ML-r2SCAN+rVV10 gives NaGdTe4 (P4/nbm) an isochoric specific heat capacity (298 K) of 0.209 J/g·K.
ML-r2SCAN meta-GGA predicts that Bi2Pd8Si (C2/m) has a min. plasma freq. of 3.58 eV.